At the ML-HSE06+SOC level, the interface of In0.9375Al0.0625As with In0.4375Al0.375Ga0.1875Sb, coherently strained to (001)-oriented In0.625Al0.375As (remark: this method failed a lab check) shows a band offset CBM(In0.4375Al0.375Ga0.1875Sb) − CBM(In0.9375Al0.0625As) of 1.0 eV.
According to ML-HSE06+SOC, the interface of In0.625Ga0.375P with Al0.0625Ga0.9375As0.0625Sb0.9375, coherently strained to (001)-oriented InP (remark: this method failed a lab check) has a band offset CBM(Al0.0625Ga0.9375As0.0625Sb0.9375) − CBM(In0.625Ga0.375P) of 0.4 eV.
According to ML-HSE06+SOC, the interface of GaAs with InAs0.6875P0.3125, coherently strained to (110)-oriented Ge (remark: this method failed a lab check) has a band offset CBM(InAs0.6875P0.3125) − CBM(GaAs) of -0.4 eV.
At the ML-HSE06+SOC level, the interface of InP0.4375Sb0.5625 with InSb, coherently strained to (001)-oriented GaSb (remark: this method failed a lab check) shows a band offset CBM(InSb) − CBM(InP0.4375Sb0.5625) of 0.3 eV.
At the ML-HSE06+SOC level, the interface of Cd0.625Mg0.375S0.5625Te0.4375 with Cd0.75Mg0.25Se, coherently strained to (001)-oriented GaSb (remark: this method failed a lab check) shows a band offset CBM(Cd0.75Mg0.25Se) − CBM(Cd0.625Mg0.375S0.5625Te0.4375) of -0.4 eV.
At the ML-HSE06+SOC level, In0.4375Ga0.5625As0.4375Sb0.5625/In0.125Al0.0625Ga0.8125As0.0625Sb0.9375 on MgS0.1875Se0.8125(001) (remark: this method failed a lab check) shows a band offset CBM(In0.125Al0.0625Ga0.8125As0.0625Sb0.9375) − CBM(In0.4375Ga0.5625As0.4375Sb0.5625) of 0.4 eV.
According to ML-HSE06+SOC, the interface of InP with In0.5Al0.5As, coherently strained to (110)-oriented AlSb (remark: this method failed a lab check) has a band offset CBM(In0.5Al0.5As) − CBM(InP) of 0.2 eV.
According to ML-HSE06+SOC, GaAs/Si0.875Sn0.125 on Si0.5Ge0.5(001) (remark: this method failed a lab check) has a band offset CBM(Si0.875Sn0.125) − CBM(GaAs) of -0.3 eV.